NpPaO6 in I4/mmm, tetragonal by ML-HSE06 with spin-orbit coupling where it matters, over all directions => electron effective mass m* 10.0 m_e